To the reader: each result here is what a machine-learned model estimates the named functional would give, not a calculation or measurement. Some random noise has been added.

Estimated HSE06 predicts the binding energy (drop in energy from two distant neutral defects to one neutral pair) for one Zn atom in place of a host Si atom immediately neighbouring substitutional Sr on the Si site in SiGe, ordered as zinc blende (the real alloy is random) to be 0.7 eV.
For a monovacancy with three Al substituted in its first shell in Si after capturing one Ag atom in an interstitial position, the estimated HSE06 interstitial trapping energy (energy before capture minus energy after, neutral charge states throughout) is 2.8 eV.
The estimated HSE06 result for the binding energy (separated minus paired, all defects neutral) of H occupying one Ge site immediately neighbouring the Pt interstitial in SiGe, ordered as zinc blende (the real alloy is random) is 4.01 eV.
Here the total vacancy-dopant binding energy for a monovacancy with two Al and two C substituted in its first shell in Ge (remark: all defects neutral) is given by estimated HSE06 as 0.84 eV.
Density functional theory with estimated HSE06 puts the interstitial binding energy (relative to the existing neutral cluster and a distant neutral interstitial, positive if bound) for a single Na interstitial bound to a cluster of two Ge substituted next to a vacancy in Si (Fd-3m) at 1.9 eV.
This section concerns an interstitial Ag atom trapped by the dopant-decorated vacancy SeV in germanium, whose attachment energy (one extra neutral interstitial joining a neutral cluster, positive if bound) in estimated HSE06 is about 3.50 eV.
Entry for Cr at an interstitial site held at a complex of one vacancy and one B on adjoining lattice sites in silicon (remark: all defects neutral): estimated HSE06 interstitial trapping energy = 3.8 eV.
At the estimated HSE06 level, the defect-pair binding energy for the nearest-neighbour pair of the Se_Ge substitutional defect and substitutional F on the Si site in SiGe, ordered as zinc blende (the real alloy is random) (remark: all defects neutral) is 2.2 eV.
Question: For a defect pair in SiGe with a single Li interstitial next to Sb occupying one Si site, what is the binding energy (energy released when two neutral defects form a neutral pair) in estimated HSE06? Answer: 0.1 eV.
Property: neutral-interstitial binding energy; system: germanium containing the N interstitial attached to a vacant site bordered by three Be in substitutional positions; estimated HSE06 value: 4.59 eV.
For reference, the estimated HSE06 total association energy (energy released when the vacancy and all dopants come together, all species neutral) for the dopant-decorated vacancy TeBiV in Si is 5.05 eV.
As for one Cr atom in an interstitial position bound to the vacancy-dopant cluster Bi4V in Ge, the capture energy (drop in energy on adding one neutral interstitial to the neutral cluster) with estimated HSE06 comes out at about 0.9 eV.
Modelling vanadium on the Ge sublattice paired with Na on the Ge sublattice at nearest-neighbour distance in SiGe (F-43m) (remark: all defects neutral) with estimated HSE06, one finds that the defect-defect binding energy is 1.6 eV.
